ML estimates for materials that may not exist (not simulated directly)

| Formula | Space group | Functional | Remark | Result |
|---|---|---|---|---|
| PaRu2Ga | P-3 | ML-r2SCAN | - | shear modulus 42.2 GPa |
| Mo(110) on top of W₂B(101) (CuAl2 structure) | - | ML-r²SCAN+rVV10 | this method failed a lab check | work of separation 5.43 J/m² |